Calculated results with some random noise added

We ran approximate DFT-HSE06 on Ge on Zr's site next to Ti on Zr's site in monoclinic ZrO2 (space group P21/c) and found that its association energy for Ge(Zr)′′ + Ti(Zr)′ ⇌ (Ge(Zr)–Ti(Zr))′′′ (positive if bound) is -0.43 eV.

When Ga on Ge's site next to S on Ge's site in diamond-cubic Ge (space group Fd-3m) is calculated with approximate DFT-HSE06, the association energy for Fermi energy at mid-gap (positive if bound) is 0.92 eV.

When a complex of a Nb dopant on a Hf site and an Y dopant on a Hf site (Nb(Hf)–Y(Hf)) in monoclinic hafnia (space group P2_1/c) is calculated with approximate DFT-HSE06, the association energy for neutral pair from neutral constituents (positive if bound) is 3.86 eV.

We ran approximate DFT-HSE06 on a complex of an Y dopant on an Al site and an Y dopant on an Al site (Y(Al)–Y(Al)) in 2H-aluminum nitride and found that its association energy for Y(Al)^{×} + Y(Al)^{×} + e⁻ ⇌ (Y(Al)–Y(Al))′ (positive if bound) is -0.24 eV.